ML-HSE06 + spin-orbit coupling gives In0.625Ga0.375P/AlP on a (001) Al0.4375Ga0.5625As substrate (remark: this method failed a lab check) an electron barrier from the first layer into the second of -0.32 eV.
ML-HSE06 + spin-orbit coupling predicts that In0.375Al0.5625Ga0.0625N/Mg0.1875Cd0.25Zn0.5625O on a (10−10) GaN substrate (remark: this method failed a lab check) has an electron barrier from the first layer into the second of -0.24 eV.
ML-HSE06 + spin-orbit coupling predicts that GaN/Cd0.0625Zn0.9375O on a (0001) ZnO substrate (remark: this method failed a lab check) has an electron barrier from the first layer into the second of -0.48 eV.
ML-HSE06 + spin-orbit coupling gives In0.1875Al0.0625Ga0.75As/GaAs0.3125P0.6875 on a (001) GaAs substrate (remark: this method failed a lab check) an electron barrier from the first layer into the second of 0.31 eV.
ML-HSE06 + spin-orbit coupling gives Al0.4375Ga0.5625As0.8125Sb0.1875/Al0.25Ga0.75As0.875P0.125 on a (001) InP substrate (remark: this method failed a lab check) an electron barrier from the first layer into the second of -0.18 eV.
ML-HSE06 + spin-orbit coupling predicts that In0.25Ga0.75N/Cd0.25Zn0.75O on a (0001) ZnO substrate (remark: this method failed a lab check) has an electron barrier from the first layer into the second of -0.25 eV.
ML-HSE06 + spin-orbit coupling gives Ge/Zn0.25Mg0.75Se0.75Te0.25 on a (001) Ge substrate (remark: this method failed a lab check) an electron barrier from the first layer into the second of 0.30 eV.
ML-HSE06 + spin-orbit coupling predicts that In0.8125Ga0.1875As/InP0.5625Sb0.4375 on a (110) GaSb substrate (remark: this method failed a lab check) has an electron barrier from the first layer into the second of 0.57 eV.
ML-HSE06 + spin-orbit coupling predicts that AlAs0.5Sb0.5/GaAs on In0.25Ga0.75As(001) (remark: this method failed a lab check) has an electron barrier from the first layer into the second of -0.35 eV.
ML-HSE06 + spin-orbit coupling predicts that Hg0.0625Cd0.9375S/In0.125Ga0.875As0.75Sb0.25 on a (001) InP substrate (remark: this method failed a lab check) has an electron barrier from the first layer into the second of 0.22 eV.
ML-HSE06 + spin-orbit coupling gives In0.3125Ga0.6875As/Al0.4375Ga0.5625As0.5625P0.4375 on GaAs(001) (remark: this method failed a lab check) an electron barrier from the first layer into the second of 0.48 eV.
ML-HSE06 + spin-orbit coupling gives In0.25Ga0.75As0.25Sb0.75/In0.4375Al0.5625As0.875Sb0.125 on GaAs(001) (remark: this method failed a lab check) an electron barrier from the first layer into the second of 0.10 eV.
ML-HSE06 + spin-orbit coupling gives InAs0.4375P0.5625/MgS0.4375Se0.1875Te0.375 on a (110) In0.75Ga0.25As substrate (remark: this method failed a lab check) an electron barrier from the first layer into the second of 1.14 eV.
ML-HSE06 + spin-orbit coupling gives In0.75Al0.25As/Cd0.9375Mg0.0625Te on GaSb(001) (remark: this method failed a lab check) an electron barrier from the first layer into the second of 0.76 eV.
ML-HSE06 + spin-orbit coupling gives Al0.8125Ga0.1875Sb/Hg0.4375Cd0.5625Se on a (110) InAs substrate (remark: this method failed a lab check) an electron barrier from the first layer into the second of -1.49 eV.
ML-HSE06 + spin-orbit coupling gives AlAs0.5625P0.4375/GaAs on a (001) InP substrate (remark: this method failed a lab check) an electron barrier from the first layer into the second of -0.16 eV.
ML-HSE06 + spin-orbit coupling predicts that In0.375Al0.4375Ga0.1875As/AlAs0.5Sb0.5 on InAs(001) (remark: this method failed a lab check) has an electron barrier from the first layer into the second of 0.53 eV.
ML-HSE06 + spin-orbit coupling gives HgS0.9375Se0.0625/In0.4375Al0.375Ga0.1875P on a (001) InP substrate (remark: this method failed a lab check) an electron barrier from the first layer into the second of 1.27 eV.
ML-HSE06 + spin-orbit coupling predicts that CdTe/Hg0.1875Zn0.8125Se0.0625Te0.9375 on a (001) CdTe substrate (remark: this method failed a lab check) has an electron barrier from the first layer into the second of -0.04 eV.
ML-HSE06 + spin-orbit coupling predicts that GaAs0.8125Sb0.1875/In0.25Al0.6875Ga0.0625P on a (001) Si substrate (remark: this method failed a lab check) has an electron barrier from the first layer into the second of -0.19 eV.
ML-HSE06 + spin-orbit coupling gives In0.5Ga0.5As/AlAs on a (001) InP substrate (remark: this method failed a lab check) an electron barrier from the first layer into the second of 0.59 eV.
ML-HSE06 + spin-orbit coupling predicts that Si0.53125Ge0.46875/Si0.34375Ge0.5625Sn0.09375 on Si(001) (remark: this method failed a lab check) has an electron barrier from the first layer into the second of 0.01 eV.
ML-HSE06 + spin-orbit coupling predicts that In0.625Ga0.375As0.25P0.75/In0.9375Ga0.0625As0.5P0.5 on a (001) InP substrate (remark: this method failed a lab check) has an electron barrier from the first layer into the second of -0.22 eV.
ML-HSE06 + spin-orbit coupling predicts that GaP/Al0.4375Ga0.5625As0.75P0.25 on a (001) In0.82Al0.18As substrate (remark: this method failed a lab check) has an electron barrier from the first layer into the second of 0.30 eV.